Surrogate-model predictions

[ML-r²SCAN+rVV10] tetragonal ZrS(001)/trirutile MgSb2O6(001) stack (remark: this method failed a lab check: work of separation): work of separation = 3.41 J/m²
[ML-r²SCAN+rVV10] Hf(0001)–Ga2O3(11−20) (corundum structure) interface (remark: this method failed a lab check: a work of adhesion's change between two substrates): work of separation = 4.03 J/m²
[ML-r²SCAN+rVV10] cubic Ba3SnO(100)/tetragonal NbP(001) stack: work of separation = 2.1 J/m²
[ML-r²SCAN+rVV10] monoclinic HfSe3(101)/cubic Si(110) stack: work of separation = 1.12 J/m²
[ML-r²SCAN+rVV10] cubic Ca(110)/monoclinic Ti8Se3(001) stack: work of separation = 1.68 J/m²
[ML-r²SCAN+rVV10] rhombohedral Sb(0001)/hexagonal HfB2(10-11) stack: work of separation = 1.16 J/m²
[ML-r²SCAN+rVV10] Pnma Ni3B(011) on Pbca HfO2(010) (remark: this method failed a lab check: work of separation): work of separation = 1.99 J/m²
[ML-r²SCAN+rVV10] hexagonal Ti(10-11)/face-centered cubic Au(111) stack: work of separation = 4.21 J/m²